| Compound | Symmetry | Case | Theory | Remark | Result |
|---|---|---|---|---|---|
| BaGeF$_{6}$ | R-3 | $\mathrm{F_{i}}$, in the growth that favours it most | ML-r2SCAN with HSE06 band edges | further charges may be stable | ΔH$_{f}$ (E$_{F}$ = E$_{VBM}$ + E$_{g}$/2) 1.53 eV |
| Si(CN$_{2}$)$_{2}$ | I-43m | $\mathrm{O_{N}}$, in the growth that favours it most | ML-r2SCAN with HSE06 band edges | further charges may be stable | ΔH$_{f}$ (E$_{F}$ = E$_{VBM}$ + E$_{g}$/2) 2.40 eV |
| Ca$_{3}$Si$_{8}$P$_{14}$ | P2$_{1}$/c | $\mathrm{S_{P}}$, in the growth that favours it most | ML-r2SCAN with HSE06 band edges | further charges may be stable | ΔH$_{f}$ (E$_{F}$ = E$_{VBM}$ + E$_{g}$/2) 1.46 eV |
| Y$_{3}$ONS$_{2}$ | C2/m | $\mathrm{F_{S}}$, in the growth that favours it most | ML-r2SCAN with HSE06 band edges | further charges may be stable | ΔH$_{f}$ (E$_{F}$ = E$_{VBM}$ + E$_{g}$/2) -0.13 eV |
| Pb2IrTiO6 | P4mm | Sb on Pb's site, in the growth that favours it most | ML-r2SCAN with HSE06 band edges | further charges may be stable | ΔH$_{f}$ (E$_{F}$ = E$_{VBM}$ + E$_{g}$/2) 0.98 eV |
| NaSi2N3 | Cmc21 | N on Si's site, in the growth that favours it most | ML-r2SCAN with HSE06 band edges | further charges may be stable | ΔH$_{f}$ (E$_{F}$ = E$_{VBM}$ + E$_{g}$/2) 7.97 eV |
| B$_{3}$O$_{3}$(PO$_{4}$) | R3m | $\mathrm{H_{i}}$, in the growth that favours it most | ML-r2SCAN with HSE06 band edges | further charges may be stable | ΔH$_{f}$ (E$_{F}$ = E$_{VBM}$ + E$_{g}$/2) 2.02 eV |
| Cd$_{4}$Ta$_{2}$O$_{9}$ | P-3c1 | $\mathrm{H_{i}}$ | an ML model of the study of a defect (r2SCAN, against HSE06's band edges, with one trapped carrier's self-interaction removed) | further charges may be stable | formation energy of the defect with the Fermi level at mid-gap, under growth conditions that favour it 0.11 eV |
| GaAs | Pbca | $\mathrm{Ge_{As}}$, in the growth that favours it most | ML-r2SCAN with HSE06 band edges | further charges may be stable | ΔH$_{f}$ (E$_{F}$ = E$_{VBM}$ + E$_{g}$/2) 0.28 eV |
| HgTe | P3$_{2}$21 | $\mathrm{V_{Hg}}$, in the growth that favours it most | ML-r2SCAN+rVV10 with HSE06 band edges | further charges may be stable | ΔH$_{f}$ (E$_{F}$ = E$_{VBM}$ + E$_{g}$/2) 0.49 eV |
| SnSe$_{2}$ | P2$_{1}$/c | $\mathrm{F_{Se}}$, in the growth that favours it most | ML-r2SCAN+rVV10 with HSE06 band edges | further charges may be stable | ΔH$_{f}$ (E$_{F}$ = E$_{VBM}$ + E$_{g}$/2) 1.01 eV |
| FeAs2 | Pnnm | P on As's site, in the growth that favours it most | ML-r2SCAN with HSE06 band edges | further charges may be stable | ΔH$_{f}$ (E$_{F}$ = E$_{VBM}$ + E$_{g}$/2) 0.15 eV |
| CaPbMg$_{14}$Te$_{16}$ | P-4m2 | $\mathrm{H_{i}}$ | an ML model of the study of a defect (r2SCAN, against HSE06's band edges) | further charges may be stable | formation energy of the defect with the Fermi level at mid-gap, under growth conditions that favour it 1.08 eV |
| Rb2KBP2 | C2/c | K vacancy, in the growth that favours it most | ML-r2SCAN+rVV10 with HSE06 band edges | further charges may be stable | ΔH$_{f}$ (E$_{F}$ = E$_{VBM}$ + E$_{g}$/2) 0.81 eV |
| Na3YF6 | P21/c | O on F's site, in the growth that favours it most | ML-r2SCAN with HSE06 band edges | further charges may be stable | ΔH$_{f}$ (E$_{F}$ = E$_{VBM}$ + E$_{g}$/2) 1.49 eV |
| Pb$_{3}$ZrTi$_{2}$O$_{9}$ | Pmm2 | $\mathrm{Bi_{Ti}}$, in the growth that favours it most | ML-r2SCAN with HSE06 band edges | further charges may be stable | ΔH$_{f}$ (E$_{F}$ = E$_{VBM}$ + E$_{g}$/2) 0.85 eV |
| InP | F-43m | Mg on In's site | an ML model of the study of a defect (r2SCAN+rVV10, against HSE06's band edges, with one trapped carrier's self-interaction removed) | further charges may be stable | formation energy of the defect with the Fermi level at mid-gap, under growth conditions that favour it 0.46 eV |
| Zn$_{3}$OTe$_{2}$ | Cc | $\mathrm{O_{Zn}}$, in the growth that favours it most | ML-r2SCAN with HSE06 band edges | further charges may be stable | ΔH$_{f}$ (E$_{F}$ = E$_{VBM}$ + E$_{g}$/2) 2.75 eV |
| Bi$_{2}$OS$_{2}$ | P4/nmm | $\mathrm{H_{i}}$ | an ML model of the study of a defect (r2SCAN+rVV10, against HSE06's band edges) | further charges may be stable | formation energy of the defect with the Fermi level at mid-gap, under growth conditions that favour it 0.53 eV |
| C$_{6}$H$_{8}$CdI$_{2}$N$_{4}$ | C2/c | $\mathrm{V_{Cd}}$, in the growth that favours it most | ML-r2SCAN with HSE06 band edges | further charges may be stable | ΔH$_{f}$ (E$_{F}$ = E$_{VBM}$ + E$_{g}$/2) 1.70 eV |
| Sr$_{9}$Sn$_{3}$O$_{2}$ | P-3m1 | $\mathrm{N_{i}}$ | an ML model of the study of a defect (r2SCAN, against HSE06's band edges) | further charges may be stable | formation energy of the defect with the Fermi level at mid-gap, under growth conditions that favour it 0.39 eV |
| YScO$_{3}$ | P6$_{3}$cm | $\mathrm{Zr_{Y}}$, in the growth that favours it most | ML-r2SCAN with HSE06 band edges | further charges may be stable | ΔH$_{f}$ (E$_{F}$ = E$_{VBM}$ + E$_{g}$/2) -1.49 eV |
| BeCdW$_{2}$Se$_{3}$S$_{3}$ | P2/c | $\mathrm{Se_{Cd}}$, in the growth that favours it most | ML-r2SCAN+rVV10 with HSE06 band edges | further charges may be stable | ΔH$_{f}$ (E$_{F}$ = E$_{VBM}$ + E$_{g}$/2) 1.61 eV |
| In$_{6}$WO$_{12}$ | R-3 | $\mathrm{Mg_{In}}$, in the growth that favours it most | ML-r2SCAN with HSE06 band edges | further charges may be stable | ΔH$_{f}$ (E$_{F}$ = E$_{VBM}$ + E$_{g}$/2) 1.25 eV |